A fitted model's guesses for materials that may not exist (not simulated directly)

With ML-HSE06 with spin-orbit coupling where it matters, over all directions, we obtain for NaLu6Sn2P9 (space group P-31m, #162) (carriers: electrons) an effective mass of electrons of 0.3 m0. With ML-r²SCAN+rVV10, we obtain for Ba4SnP4 (space group P42/nmc, #137) an effective mass of electrons of 0.7 m0. With ML-r²SCAN+rVV10, we obtain for K6Hf3I4Br8Cl6 (space group C2/m) an effective mass of electrons of 3 m0. With ML-r²SCAN+U, we obtain for Ba2TaNbP4O16 (space group R-3) an effective mass of electrons of 11 m0.